{"compound": "Sr2Ba3Au2", "space_group": "C2/m, No. 12", "method": "ML-r2SCAN", "least unscreened plasma energy over polarisations [eV]": 1.96}
{"compound": "BaPdAg2In4", "space_group": "R-3m, No. 166", "method": "ML-r2SCAN", "least unscreened plasma energy over polarisations [eV]": 2.17}
{"compound": "Zr5Pd2Pt", "space_group": "Fd-3m, No. 227", "method": "ML-r2SCAN", "least unscreened plasma energy over polarisations [eV]": 1.87}
{"compound": "ordered Pt3In0.25Ga0.75", "space_group": "P4/mmm, No. 123", "method": "ML-r2SCAN", "least unscreened plasma energy over polarisations [eV]": 3.45}